{"formula": "orthorhombic Cu2CdSnTe4", "sg": "Pmn21", "xc": "ML-HSE", "estimated band gap [eV]": 0.72}
{"formula": "tetragonal Ca2Ni4GaAs3", "sg": "P-4m2", "xc": "ML-r²SCAN", "plasma frequency [eV]": 4.35}